compound  space group  theory  ρ(300 K) [uOhm cm]
VPd6Te2  I4mm  ML-r2SCAN  73